Properties predicted by machine learning for materials that may not exist (not calculations):

Y2PdAl3 [No. 194] by ML-r²SCAN -> states at the Fermi level 0.615 per eV per atom
CaIrSn2 [No. 63], (100) surface plane by ML-r²SCAN -> tensile surface stress averaged over directions 1.55 N/m
RbScS2 [No. 33] by ML-r2SCAN+rVV10 shifted to the HSE06 gap -> birefringence at long wavelengths 0.050
NaFeSr2Cl6 [No. 146] by ML-r2SCAN+rVV10 -> cohesive energy with spin-orbit coupling 3.98 eV/atom
Rb2HfBr2Cl4 [I4/mmm] by ML-r2SCAN shifted to the HSE06 gap with spin–orbit coupling -> refractive index at 589 nm 1.83
MgCdBr4 [No. 166] by ML-HSE06 -> estimated least direct gap 4.58 eV
MgZnMnTiO6 [No. 99] by ML-r2SCAN+U -> log moment slope with log volume 0.41
NaCrSnO4 [No. 6] by ML-r2SCAN+U -> mean field temperature 42 K